Surrogate-model predictions

Hf0.5Zr0.5O2 in hafnia's polar orthorhombic form, with Hf and Zr in alternate (001) planes, titanium atom occupying a zirconium site beside a Be_Hf substitution
functional: estimated HSE06
remark: shallow levels aren't counted
E_C − ε(-2/-3): 1.39 eV

w-AlN, Fe_Al substitutional defect as a nearest neighbour of Li occupying one Al site
functional: ML-predicted HSE06
remark: shallow levels aren't counted
CBM-referenced depth of ε(0/-1): 4.46 eV

polar orthorhombic HfO2, W_Hf substitutional defect immediately neighbouring the V_Hf defect
functional: ML-predicted HSE06
remark: shallow levels aren't counted
E_C − ε(+1/0): 4.54 eV

α-Al2O3, In on Al's site next to interstitial Li
functional: ML-estimated HSE06
remark: shallow levels aren't counted
energy of the +1/-1 transition below the conduction band bottom: 1.28 eV

low quartz (SiO2), nearest-neighbor pair of a V_Si vacancy and Mg substituting for Si
functional: estimated HSE06
remark: shallow levels aren't counted
energy of the -1/-2 transition below the conduction band bottom: 4.08 eV

alpha-quartz GeO2 (P3121), one Fe atom in place of a host Ge atom in the first coordination shell of an empty Ge lattice site
functional: surrogate HSE06
remark: shallow levels aren't counted
transition level below conduction band (0/-1): 2.7 eV

monoclinic ZrO2 (P21/c), In_Zr-H_i pair
functional: ML-HSE06
remark: shallow levels aren't counted
0/-2 transition level relative to the CBM (downward): 0.94 eV